Estimates, from a fitted model

Columns: ML-estimated thermal conductivity [W m⁻¹ K⁻¹]; ML-estimated Debye characteristic temperature [K]; ML-estimated linear coefficient of thermal expansion [ppm/K]
Gd1.75Nd0.25O3 = 3.04 380 9.4
CsLaO8W2 = 2.13 270 10.3
BiFeO10Y2Zr2 = 1.86 430 7.8
AlCd3FO4 = 3.65 350 10.1
CuAs2 = 12.7 300 12.3
CrGeS3 = 3.58 290 11.4
Mg8SiSn3 = 3.84 390 15.4
CsLuO8Te2 = 2.47 290 10.6
BaCdSn = 1.54 200 18.3
Ca0.1Sr1.9ScO3Cl = 2.59 410 12.4
Mn1.94Hf0.06Sb = 3.56 240 27.9
Al1.9BeCr0.1O4 = 18.5 1000 6.9
Ba3Dy3.03Sc0.97O9 = 1.45 380 9.4
GaGeS3 = 2.54 250 11.1
Hf9Ni2P4 = 10.5 310 9.0
YbAgAs2 = 9.5 220 15.2
GeZn2 = 21.4 320 17.3
Hf2O7Yb2 = 2.67 450 7.8
NaTl2I3 = 0.283 110 35.0
HgSe0.9S0.1 = 0.66 140 8.7
AgSi2As3 = 2.51 280 6.7
BiNiRh = 11.6 220 13.2
AsHgTe3 = 0.53 150 16.2
Ca0.2Sr0.8H2 = 3.14 390 17.0